Approximate values from a learned model for materials that may not exist (not first-principles results):

Calculations on Sr3V2S8 [R-3m] with ML-r2SCAN+rVV10 yield an energy spacing of the two uppermost valence bands of 0.240 eV.
Calculations on Sc2BF9 [P-3m1] with ML-r2SCAN shifted to the HSE06 gap yield an α_dir(589 nm) of 0.0 per μm.